Surrogate-model predictions (not calculations).

ML-RPBE run on La6Sc5(131) surface [C2/m] finished: adsorption energy of atomic nitrogen at the GGA-RPBE level = -2.9 eV
an ML model of a dielectric-dependent hybrid + SOC run on β-In0.25Ga1.75O3/β-AlIn0.25Ga0.75O3 on β-Al0.75Ga1.25O3(010) (remark: this method failed a lab check) finished: CBM of β-AlIn0.25Ga0.75O3 relative to β-In0.25Ga1.75O3 = 0.9 eV
ML-r2SCAN run on W alloyed with La (T = 800 K) finished: Gibbs free energy of grain boundary segregation = -2.7 eV
ML-HSE06 + SOC run on GaAs0.5625P0.4375/Al0.0625Ga0.9375As0.75P0.25 on Si0.125Ge0.875(001) (remark: this method failed a lab check) finished: VBM of GaAs0.5625P0.4375 relative to Al0.0625Ga0.9375As0.75P0.25 = 0.0 eV
ML-r²SCAN+U run on Cl6CrSi(10-1) surface [P-1], from the bulk band edges finished: IP = 6.1 eV
ML-HSE06 + SOC run on AlxGa1−xAs (x = 0.875)/Ge on AlAs(001) (remark: this method failed a lab check) finished: CBM of Ge relative to Al0.875Ga0.125As = -0.1 eV
ML-r²SCAN+rVV10 run on CuPd (110) bonded to Sr-terminated SrHfO3 (010) (remark: this method failed a lab check) finished: ideal work of separation (W_sep) = 1.1 J m⁻²
ML-r²SCAN+rVV10 run on HfLiNi4 [F-43m] finished: incompressibility = 173 GPa
ML-HSE06 run on O5PSb [C2/c] finished: predicted band-gap energy = 4.9 eV
ML-r²SCAN+rVV10 run on Nb2CS2/WSe2 monolayer finished: unrelaxed work of adhesion = 0.4 J m⁻²
ML-HSE06 + SOC run on AlSb/MgS on In0.75Al0.25As(001) (remark: this method failed a lab check) finished: CBM of MgS relative to AlSb = -0.1 eV
ML-r²SCAN+rVV10 run on a-SnGaInOx (Sn:Ga:In = 51:39:10) (remark: a learned potential made the glass) finished: energy of formation = -1.8 eV/atom